Machine-learning estimates, not calculations

surrogate r2SCAN+rVV10 run on Ru(0001) on AlPO4(10−12) (remark: this method failed a lab check: a work of adhesion's change between two substrates) finished: interfacial work of separation = 1 J/m2